| Formula | Symmetry | Theory | Result |
|---|---|---|---|
| Sc6AsTe2Se3 | Cmmm | ML-DFT-r2SCAN | estimated band gap 0.00 eV |
| Sr3Na2O4(10-10) surface | P31 | ML-DFT-r2SCAN | ionization energy 3.02 eV |